Surrogate-model predictions

Q: What does ML-estimated r²SCAN+rVV10 give for the cubic YMg(110)/cubic RuGe(110) interface (remark: this method failed a lab check: work of separation)?
A: The work of separation is 2.91 J/m2.

Task: estimate the ML-estimated r²SCAN+rVV10 result for the cubic TmAu(110)/antifluorite Na2Te(111) interface (remark: this method failed a lab check: work of separation).
Answer: work of separation 0.65 J/m2